Estimates for ideal, clean interfaces

With ML-r2SCAN+rVV10, we obtain for hexagonal Ta3AlC2(0001)/tetragonal V3B2(110) a work per unit area to separate the interface into two free surfaces of 6 J/m^2. With ML-r2SCAN+rVV10, we obtain for Pm-3m NdHg(111) on Fm-3m Au(100) a work per unit area to separate the interface into two free surfaces of 2.5 J/m^2.